Machine-learning estimates, not calculations

| Compound | System | Functional | Result |
|---|---|---|---|
| rhombohedral LaAlO3 | Fe substituting for Al with substitutional C on the O site as its nearest neighbour | ML-estimated HSE06 | energy gain upon C_O(-2) + Fe_Al(-1) → C_O–Fe_Al(-3) -0.26 eV |
| low quartz (SiO₂) | rhenium-for-silicon substitution next to vanadium in an interstitial position | ML-HSE06 | binding energy for (Re_Si-vanadiumᵢ)× formed from Re_Si× + vanadiumᵢ× (> 0 is attractive) 2.11 eV |